Properties predicted by machine learning for possibly hypothetical materials.

Task: estimate the ML model of a dielectric-dependent hybrid+SOC result for the LaGaxIn1−xO3 (x = 0.75)/Ca0.5Pb0.5Zr0.5Sn0.5O3 interface on K0.5Ag0.5NbO3(001) (remark: this method failed a lab check).
Answer: conduction-band offset (Ca0.5Pb0.5Zr0.5Sn0.5O3 minus LaGa0.75In0.25O3) -0.2 eV

Q: What does ML-DFT-r2SCAN give for the (110) surface of Ti18S17 in I4/m?
A: The work function φ is 3.4 eV.

Q: What does ML-DFT-r2SCAN give for La3Fe2O2N3 in Im-3m, no. 229?
A: The average linear thermal expansion coefficient at 300 K is 10 10⁻⁶/K.

Task: estimate the ML-DFT-r2SCAN result for Lu2UO6 in Immm.
Answer: incompressibility 203 GPa